Machine-learning estimates, not calculations

- TaN(10-10) [P-6m2]/monoclinic As2Te3(100) junction: ML-r2SCAN+rVV10 (remark: this method failed a lab check: work of separation) work of separation W_sep 0.32 J/m^2
- Fm-3m PaN(100) on Fd-3m ZnAl2S4(110): ML-r2SCAN+rVV10 (remark: this method failed a lab check: work of separation) work of separation W_sep 1.25 J/m^2
- cubic ZrW2(111)/cubic PtIn2(111) junction: ML-r2SCAN+rVV10 work of separation W_sep 3.32 J/m^2
- monoclinic Ni3Sn4(001)/orthorhombic PtGeSe(010) junction: ML-r2SCAN+rVV10 (remark: this method failed a lab check: work of separation) work of separation W_sep 1.35 J/m^2
- cubic SrZrO3(100)/tetragonal Cu2ZnSnSe4(100) junction: ML-r2SCAN+rVV10 work of separation W_sep 0.46 J/m^2
- cubic Na(100)/cubic Nb3Au(100) junction: ML-r2SCAN+rVV10 work of separation W_sep 1.43 J/m^2
- rhombohedral Pt3Te4(0001)/tetragonal Ba2ZrS4(110) junction: ML-r2SCAN+rVV10 (remark: this method failed a lab check: work of separation) work of separation W_sep 0.31 J/m^2
- rhombohedral KYS2(0001)/trigonal La2O3(01-11) junction: ML-r2SCAN+rVV10 work of separation W_sep 0.35 J/m^2
- Fm-3m ScSb(100) on R-3m PtCoO2(01-12): ML-r2SCAN+rVV10 work of separation W_sep 2.17 J/m^2
- cubic PrCd(111)/hexagonal WN(0001) junction: ML-r2SCAN+rVV10 work of separation W_sep 3.91 J/m^2
- orthorhombic ZrSi2(001)/cubic Cu(100) junction: ML-r2SCAN+rVV10 work of separation W_sep 2.89 J/m^2
- Os(0001)/KCl(110) interface: ML-r2SCAN+rVV10 (remark: this method failed a lab check: a work of adhesion's change between two substrates) work of separation W_sep 0.58 J/m^2
- P4/nmm TmOI(001) on Fd-3m ZnGa2O4(100): ML-r2SCAN+rVV10 work of separation W_sep 0.32 J/m^2
- Pm-3m TbZn(100) on P-421c Pd4S(001): ML-r2SCAN+rVV10 work of separation W_sep 4.72 J/m^2
- R-3m RbLuO2(0001) on P-3m1 MgAl2C2(0001): ML-r2SCAN+rVV10 work of separation W_sep 0.21 J/m^2
- tetragonal In(001)/cubic LuRh2(100) junction: ML-r2SCAN+rVV10 work of separation W_sep 2.99 J/m^2
- hexagonal NiSb(10-10)/cubic YAg(100) junction: ML-r2SCAN+rVV10 work of separation W_sep 2.55 J/m^2
- cubic LaPd3(100)/cubic Al(100) junction: ML-r2SCAN+rVV10 work of separation W_sep 3.84 J/m^2
- orthorhombic Mg2PN3(100)/orthorhombic PdF4(010) junction: ML-r2SCAN+rVV10 work of separation W_sep 2.96 J/m^2
- P6422 TaSi2(10-10) on Fm-3m Co(111): ML-r2SCAN+rVV10 work of separation W_sep 4.07 J/m^2
- tetragonal ZnSnAs2(110)/rhombohedral SrNiF6(10-10) junction: ML-r2SCAN+rVV10 work of separation W_sep 1.06 J/m^2
- cubic NbRh3(100)/cubic Rb2Se(110) junction: ML-r2SCAN+rVV10 (remark: this method failed a lab check: work of separation) work of separation W_sep 1.21 J/m^2
- Ibam V6Si5(010) on Pm-3m TaIr3(100): ML-r2SCAN+rVV10 work of separation W_sep 5.52 J/m^2
- Pm-3m PrMg(100) on R3m MoS2(0001): ML-r2SCAN+rVV10 (remark: this method failed a lab check: work of separation) work of separation W_sep 1.38 J/m^2